ML estimates (not first-principles results):

ML-HSE06 run on Nd2GaO3N in #107 finished: electronic part of the relative permittivity (εel) = 5.21
ML-HSE06 run on Ti2FeNiSb2 in I-42d finished: electronic part of the relative permittivity (εel) = 18.9
ML-HSE06 run on Pa4Cr3Fe3H4O20 in #14 finished: electronic part of the relative permittivity (εel) = 4.71
ML-r2SCAN+U and HSE06 run on Sr2CoWO6 in C2/m finished: electronic part of the relative permittivity (εel) = 4.42
ML-r2SCAN run on Cd3BiSb13O30 in #62 finished: electronic part of the relative permittivity (εel) = 4.97
ML-r2SCAN run on NaLi7Nb8Mo8O48 in #2 finished: electronic part of the relative permittivity (εel) = 4.30
ML-HSE06 run on Sc4OsCl4 in #82 finished: electronic part of the relative permittivity (εel) = 7.53
ML-HSE06+D3 run on YOSe in #64 finished: electronic part of the relative permittivity (εel) = 6.34
ML-B3LYP run on TiZn14Ru7O30 in #1 finished: electronic part of the relative permittivity (εel) = 5.94
ML-r2SCAN run on La3As2O7Br in #136 finished: r2SCAN high-frequency relative permittivity = 4.09
ML-HSE06 run on Li2Sc2TiS6 in C2/m finished: electronic part of the relative permittivity (εel) = 6.88
ML-r2SCAN run on Tl2Mg12Cd4GaAlSe18 in #6 finished: r2SCAN high-frequency relative permittivity = 5.28
ML-HSE06 run on Ta12WO33 in #5 finished: electronic part of the relative permittivity (εel) = 4.31
ML-r2SCAN run on GePo7O16 in #71 finished: r2SCAN high-frequency relative permittivity = 6.47
ML-r2SCAN run on C4H7AgN2O3 in C2221 finished: r2SCAN high-frequency relative permittivity = 2.83
ML-r2SCAN+U and HSE06 run on FeCl3O6 in P63/m finished: electronic part of the relative permittivity (εel) = 3.26